Machine-learning estimates, not calculations

## YCo5(0001) [P6/mmm]/RuAl(110) [Pm-3m] stack
surrogate r²SCAN+rVV10 results
work of separation W_sep: 4.1 J m-2

## Fm-3m TbTe(100) on Pm-3m SmRh(100)
surrogate r²SCAN+rVV10 results
work of separation W_sep: 1.96 J m-2

## Hf5Si3(10-10) [P63/mcm]/Rb2Se(110) [Fm-3m] stack
surrogate r²SCAN+rVV10 results
remark: this method failed a lab check: work of separation
work of separation W_sep: 1.06 J m-2

## Pm-3m TbZn(110) on I4/mmm Ba3In2O6(001)
surrogate r²SCAN+rVV10 results
remark: this method failed a lab check: work of separation
work of separation W_sep: 1.79 J m-2

## F-43m GaP(110) on I4/mmm Dy2O2Te(103)
surrogate r²SCAN+rVV10 results
work of separation W_sep: 0.78 J m-2

## P-6m2 ZrTe(11-20) on P63/mmc Pt2Si3(0001)
surrogate r²SCAN+rVV10 results
work of separation W_sep: 1.96 J m-2

## Nb2GaC(0001) [P63/mmc]/SnO2(101) [P42/mnm] stack
surrogate r²SCAN+rVV10 results
remark: this method failed a lab check: work of separation
work of separation W_sep: 4.47 J m-2

## WSi2(110) [I4/mmm]/TiGa3(101) [I4/mmm] stack
surrogate r²SCAN+rVV10 results
work of separation W_sep: 3.22 J m-2